Formula	Symmetry	Functional	Modulus of rigidity (G) [GPa]
ZnAl2As2Te	Cc	ML-r²SCAN+rVV10	36.6